Estimates, from a fitted model

Each compound, then its ML-estimated shear modulus [GPa]
Ag3Y4Ge20, 31.5
PRhO4, 60
Fe2Hf0.9Ti0.1, 83
NaNiBr3, 8.9
SnNbF7, 17.8
SiCoF6, 36.0
HfLiF5, 29.4
Mo0.98Ho0.02O2, 92